Approximate values from a learned model for possibly hypothetical materials (not first-principles results)

ML-r²SCAN predicts that Dy3Ir4Si4 (space group I-43m, cubic) has a lowest plasmon of 18.5 eV.

ML-r²SCAN predicts that MgHfIrIn (space group P4mm) has a lowest plasmon of 13.7 eV.

ML-r²SCAN gives Dy4Fe2N7 (space group R-3m) a lowest plasmon of 14.5 eV.

ML-r²SCAN gives Ni2SnGe7Pd14Pt7Rh (space group Cm, monoclinic) a lowest plasmon of 17.1 eV.

ML-r²SCAN gives PdC3Ge2 (space group Pmc21, orthorhombic) a lowest plasmon of 17.1 eV.

ML-r²SCAN gives YMn2Al (space group C222, orthorhombic) a lowest plasmon of 14.3 eV.

ML-r²SCAN predicts that La2Cu3Zn (space group Pmm2, orthorhombic) has a lowest plasmon of 11.9 eV.

ML-r²SCAN gives ScNi4Rh (space group F-43m, cubic) a lowest plasmon of 8.7 eV.

ML-r²SCAN gives SrZn2Ge2 (space group P4/nmm, tetragonal) a lowest plasmon of 13.4 eV.

ML-r²SCAN predicts that BaSc2Ga6 (space group P6/mmm, hexagonal) has a lowest plasmon of 13.0 eV.

ML-r²SCAN predicts that Sr16Al2In27Sn3Ru6 (space group Imm2, orthorhombic) has a lowest plasmon of 11.5 eV.

ML-r²SCAN gives Lu5Ru2Sb (space group I4/mcm, tetragonal) a lowest plasmon of 14.6 eV.

ML-r²SCAN gives Hf2Nb2C3 (space group C2/m, monoclinic) a lowest plasmon of 21.6 eV.

ML-r²SCAN gives NbAl2 (space group Fddd, orthorhombic) a lowest plasmon of 18.3 eV.

ML-r²SCAN predicts that Pr5Hg3 (space group P21/m, monoclinic) has a lowest plasmon of 11.2 eV.

ML-r²SCAN gives Zr6MgAs2 (space group P-62m, hexagonal) a lowest plasmon of 17.1 eV.

ML-r²SCAN gives Sr2HfVC2N2 (space group P63/mmc, hexagonal) a lowest plasmon of 10.0 eV.

ML-r²SCAN predicts that WMnMo2 (space group Fm-3m, cubic) has a lowest plasmon of 12.0 eV.

ML-r²SCAN gives MgCo5Ga6 (space group C2/m, monoclinic) a lowest plasmon of 16.7 eV.

ML-r²SCAN gives Sr4Pt5Al (space group P4/mmm, tetragonal) a lowest plasmon of 10.4 eV.

ML-r2SCAN+rVV10 gives LaZrSb2 (space group R-3m, rhombohedral) a lowest plasmon of 14.4 eV.

ML-r²SCAN predicts that Ti2Ni4Cu3 (space group P-3m1) has a lowest plasmon of 12.7 eV.

ML-r²SCAN predicts that Mg8CuIn2 (space group C2/m, monoclinic) has a lowest plasmon of 11.3 eV.

ML-r²SCAN predicts that Rh3AuGe4 (space group Pm, monoclinic) has a lowest plasmon of 18.9 eV.

ML-r²SCAN predicts that P2Pd4Mo5 (space group C2, monoclinic) has a lowest plasmon of 19.7 eV.

ML-r²SCAN gives Ba4Ag (space group I4/mmm, tetragonal) a lowest plasmon of 6.3 eV.

ML-r²SCAN gives Ba4Zn6SiPd2 (space group Pmmn, orthorhombic) a lowest plasmon of 9.6 eV.

ML-r²SCAN gives Ni2Rh4Pt3 (space group C2/m, monoclinic) a lowest plasmon of 18.0 eV.

ML-r²SCAN predicts that Y2Zn2In (space group Immm) has a lowest plasmon of 12.9 eV.

ML-r²SCAN gives MgRuRhP2 (space group F222, orthorhombic) a lowest plasmon of 21.0 eV.

ML-r²SCAN gives Ti3Rh2Ni (space group P4/mmm, tetragonal) a lowest plasmon of 12.2 eV.

ML-r²SCAN predicts that TiPd3Mn (space group C2/c, monoclinic) has a lowest plasmon of 9.4 eV.